These calculated values have been blurred a little, so none is exact.

What does approximate HSE06 hybrid DFT give for the complex binding energy (> 0 is attractive) for neutral defects of an oxygen–indium divacancy (Vac_O–Vac_In) in bixbyite indium sesquioxide? about 3.78 eV.
With exchange and correlation described by approximate HSE06 hybrid DFT, the complex binding energy (> 0 is attractive) for neutral defects for a pair made of interstitial silicon and substitutional platinum (Si_i–Pt_Si) in diamond cubic elemental silicon (remark: Pt_Si–Si_i(0) has rearranged away from the named sites) is 3.9 eV.
System: a pair made of a hydrogen interstitial and an aluminum vacancy defect (H_i–Vac_Al) in θ-aluminium oxide; functional: approximate HSE06 hybrid DFT; complex binding energy (> 0 is attractive) for neutral defects: 6.1 eV.
Checked the approximate HSE06 hybrid DFT complex binding energy (> 0 is attractive) for neutral defects for Si on Sb's site next to Zn on Ga's site in zinc-blende GaSb (F-43m) and got about -0.76 eV.
For the complex binding energy (> 0 is attractive) for neutral defects for a pair made of silicon on the gallium site and nitrogen on the arsenic site (Si_Ga–N_As) in zinc-blende gallium(III) arsenide, the approximate HSE06 hybrid DFT value is 0.07 eV.
What does approximate HSE06 hybrid DFT give for the complex binding energy (> 0 is attractive) for neutral defects of a pair made of nitrogen on the oxygen site and hafnium on the indium site (N_O–Hf_In) in bixbyite indium sesquioxide? about 1.17 eV.
Within approximate HSE06 hybrid DFT, the complex binding energy (> 0 is attractive) for neutral defects for Hf on Zr's site next to Si on Zr's site in monoclinic ZrO2 (P21/c) comes to -0.18 eV.
For the complex binding energy (> 0 is attractive) for neutral defects for As on N's site next to interstitial Ga in wurtzite GaN (P63mc), the approximate HSE06 hybrid DFT value is 0.5 eV.
Approximate HSE06 hybrid DFT predicts the complex binding energy (> 0 is attractive) for neutral defects for a pair made of sulfur on the oxygen site and sodium on the zinc site (S_O–Na_Zn) in wurtzite zinc(II) oxide (P63mc) (remark: a level of Na_Zn may be missing) to be about 1.1 eV.
